ML-r²SCAN+U predicts that CrNiP₂O₈ (P3̄, no. 147) has a DOS effective mass m_d* of the conduction band of 5.9 m_0.
ML-r²SCAN+rVV10 gives C9H11ClB4 (P-1) a C44 of 7.2 GPa.
ML-r²SCAN with HSE06 band edges gives H at an interstitial site in CuHoS₂ (Pnma, no. 62) (at the chemical potential limit most favorable to the defect) (remark: further charges may be stable) an E_form at the VBM (q = -1) of 3.55 eV.
ML-r²SCAN+U+rVV10 gives Tl2NaCrF6 (C2/m) an energy separation to the next conduction band of the same spin of 0.41 eV.
ML-r2SCAN gives La2Ti13Nb2Si10B22 (P21/m) a bulk modulus divided by modulus of rigidity of 1.234.
ML-r²SCAN with HSE06's shift gives glassy BaLiOx (Ba:Li = 79:21) (remark: a learned potential made the glass; this method failed a lab check) a refractive index (633 nm) of 2.001.
ML-r²SCAN+rVV10 predicts that Mn₈Ba₈O₂₁ (Pm, no. 6) has a largest local spin moment inside an integration sphere of 3.17 μ_B.
ML-r²SCAN+rVV10 gives C₁₀H₉CuN₃S₆BiV (P1̄, no. 2) an energy separation to the next conduction band of the same spin of 0.16 eV.
ML-r2SCAN predicts that Cu3HgS4 (P-43m) has a C44 of 26.8 GPa.
ML-r2SCAN gives NiCoSi₂ (P2₁, no. 4) an Im ε_inter at ħω = 1 eV of 20.7.
ML-r²SCAN+rVV10 gives Er4Sb2PS (P2/m) an Im ε_inter at ħω = 2 eV of 8.5.
ML-r²SCAN+rVV10 predicts that InTlK₂Br₄ (P2/m, no. 10) has an estimated lowest direct bandgap including spin-orbit interaction of 2.95 eV.
ML-r²SCAN+U+rVV10 shifted to the HSE06 gap predicts that BiIrCl6 (C2) has a birefringence Δn at long wavelengths of 0.101.
ML-r2SCAN gives Ag₃Cd₂Rb₂F₁₅ (Pmmm, no. 47) an E_form (SOC) of -1.95 eV/atom.
ML-r2SCAN gives MnSc₆Te₂As₂S₅ (P2/m, no. 10) a reflectance at the dip of 29.2 %.
ML-r²SCAN+rVV10 gives Hf₃Sc₂N₆ (R3̄m, no. 166) a net magnetic moment μ of 0.000 μ_B/atom.
ML-r2SCAN gives the (130) surface of Zr4TiAs5 (I4/m) a scalar surface stress ½ Tr f (positive if tensile) of 1.88 N/m.
ML-r²SCAN with HSE06 band edges gives a substitutional In impurity at the Cd site in SnCd₂GeAs₄ (I4̄, no. 82) (remark: further charges may be stable) a (+1/0) CTL below the CBM of 0.00 eV.
ML-r²SCAN+rVV10 predicts that Sr₈Sb₅I (P2, no. 3) has an E_form (SOC) of -1.40 eV/atom.
ML-r2SCAN gives Cr₂Ni₄P₃Pd₈Pt₅ (R3̄m, no. 166) an Im ε_inter at ħω = 1 eV of 46.5.
ML-r2SCAN predicts that InMg₄Si (F4̄3m, no. 216) has an absorptance averaged over the solar spectrum in the opaque limit of 33.0 %.
ML-r2SCAN predicts that the (010) face of MoCa₃O₅ (C2/m, no. 12) has a height of occupied surface states above the valence-band maximum (VBM) of 0.347 eV.
ML-r²SCAN+rVV10 predicts that a lithium(100)/chromium(110) stack has a contact potential difference V_CPD of -1.77 eV.
ML-r2SCAN gives Be₂CaN₂ (I4/mcm, no. 140) a net magnetic moment μ of 0.000 μ_B/atom.
ML-r²SCAN+rVV10 shifted to the HSE06 gap predicts that K2MgZnSbAs (P4mm) has a birefringence at 589 nm of 0.45.
ML-r2SCAN gives RhBa₂N₂ (I4/mmm, no. 139) a longitudinal speed of sound of 3.98 km s⁻¹.
ML-r²SCAN+rVV10 gives Ge₂AsSe₃ (Immm, no. 71) a bulk modulus divided by modulus of rigidity of 2.53.
ML-r2SCAN gives Gd₃SiON₃H₂ (Cmc2₁, no. 36) a first moment of the normalized phonon density of states of 506 1/cm.
ML-r²SCAN+rVV10 gives SnLaK₂FrS₅ (P1̄, no. 2) (T/K = 300) a median relaxation time of heat-carrying phonons of 8.1 ps.
ML-r²SCAN+SOC gives AgK₄Cl₅ (I4/m, no. 87) a valence-band linear Rashba/Dresselhaus spin-splitting coefficient of 0.0000 eV Å.
ML-r²SCAN+SOC gives Ca₂K₂Ge₂O₇ (P3̄, no. 147) a conduction band spin splitting parameter α_c of 0.0000 eV Å.
ML-r2SCAN gives N₃F₁₂Al₂As₃O₁₂ (C2/c, no. 15) a bulk modulus B of 23 GPa.